Predictions of a model fitted to DFT for real and hypothetical materials (not calculations)

AlHf3Rh8 (R3m), (0001) surface
functional: ML-RPBE
adsorption energy of N by RPBE: -0.32 eV

S7Sb4Tl2 (P21/c)
functional: ML-r2SCAN
electronic permittivity by r2SCAN: 8.9

Au5Na2Ta3 (P-4m2)
functional: ML-r2SCAN
energy of formation: -0.13 eV per atom

IrPd (C2/m)
functional: ML-PBEsol
resistivity at 300 K: 13.2 μΩ cm

SeTi (P-6m2)
functional: ML-PBEsol
energy of formation: -1.25 eV per atom

LaO3Sc (Cmcm)
functional: ML-r2SCAN
hole mass: 2.03 m_e

Gd3Si5 contact to 3C-SiC(100)
functional: ML-r2SCAN
interface energy: 1.88 J/m²

BGa9Ge5N20Zn5 (I-4)
functional: ML-r2SCAN
estimated band gap: 2.21 eV

Ag4Be3S2Sb3 (P-3m1), (0001) surface
functional: ML-r2SCAN
adsorption energy of H by r2SCAN: 0.23 eV

ZnSe/In0.3125Al0.625Ga0.0625As heterostructure on GaAs(001)
functional: ML-HSE06+SOC
remark: this method failed a lab check
hole barrier from the first layer into the second: -0.75 eV

α-CdP2(010)/zinc-blende AlSb(110) junction
functional: ML-r2SCAN+rVV10 with HSE06 band edges
valence offset (film less substrate): -0.32 eV

As7B6Cd6P5Te3 (C2)
functional: ML-r2SCAN, quasi-harmonic to first order
mean linear thermal expansion at 300 K by r2SCAN: 6.6 10⁻⁶/K